| Compound | Symmetry | Theory | B_0 [GPa] |
|---|---|---|---|
| Co2F11FeNaTl | C2/c | ML-r2SCAN+U | 58 |
| intermetallic TaCoCuZn | F-43m | ML-DFT-r2SCAN | 181 |
| Ca2Si4Bi4Rh3 | Immm | ML-DFT-r2SCAN | 68 |
| platinum molybdenum nitride (Pt7MoN16) | I4_1/a | ML-DFT-r2SCAN | 297 |
| intermetallic Ti6PtPb | Pm-3 | ML-DFT-r2SCAN | 135 |
| Tb3Ag3Ge4Te9Se | Pmc21 | ML-r2SCAN+rVV10 | 50.7 |
| Al9Fe3Ga2In6O30 | P6_3/m | ML-DFT-r2SCAN | 200 |
| barium lead selenide (BaPb4Se5) | I4/m | ML-r2SCAN+rVV10 | 49.1 |
| ordered Zr0.5Ti0.5MoO5 | P-1 | ML-r2SCAN+rVV10 | 63 |
| Be3Cs3Rb4Sc3Te13 | C2/c | ML-r2SCAN+rVV10 | 20.4 |
| BaLa4Cu5O12 | P4/m | ML-DFT-r2SCAN | 138 |
| intermetallic Sc3ZrRh | C2/m | ML-DFT-r2SCAN | 81 |
| ZnUO4 | Cmmm | ML-DFT-r2SCAN | 141 |
| CEu2O7PaRe | C2/c | ML-DFT-r2SCAN | 137 |
| AuGe4Ni4Pt4 | P-1 | ML-DFT-r2SCAN | 182 |
| Ca5Cd3O8 | R-3m | ML-r2SCAN+rVV10 | 132 |
| Cd2CoTaO6 | P21/c | ML-r2SCAN+U | 211 |
| Ba3SrPt2 | C2/m | ML-DFT-r2SCAN | 16.0 |
| nickel palladium arsenide (NiPdAs2) | P-3 | ML-DFT-r2SCAN | 136 |
| B7FrLi4Na2O14 | P-1 | ML-DFT-r2SCAN | 50.2 |
| Bi2FeInP2Sc6 | Amm2 | ML-DFT-r2SCAN | 77 |
| Ga3N20O56Tc | I-4 | ML-r2SCAN+rVV10 | 15.7 |
| iron iridium silicide (FeIr4Si) | R-3m | ML-DFT-r2SCAN | 289 |
| LaZn5Ga7 | Imm2 | ML-r2SCAN+D4 | 74 |
| calcium lanthanum palladium phosphide (CaLa2Pd6P6) | Immm | ML-DFT-r2SCAN | 123 |
| Mg3ZrPd4 | R-3m | ML-DFT-r2SCAN | 112 |
| Au2Hf3N3Ta3Ti2 | P312 | ML-DFT-r2SCAN | 208 |
| NSe3Sm3 | Pnma | ML-DFT-r2SCAN | 59 |
| calcium scandium fluoride (Ca13Sc6F43) | R3 | ML-DFT-r2SCAN | 83 |
| yttrium copper nickel sulfide (YCuNiS4) | P2_1/m | ML-r2SCAN+rVV10 | 72 |
| Sc9GaH3C13 | Cmc2_1 | ML-DFT-r2SCAN | 135 |
| AlB2PdS2Sr2 | P-1 | ML-DFT-r2SCAN | 65 |